Surrogate-model predictions

4H-SiC, Ge occupying one Si site with I substituting for Si as its nearest neighbour | estimated HSE06 (remark: shallow levels aren't counted) | E(+3/+2) − E_VBM 1.12 eV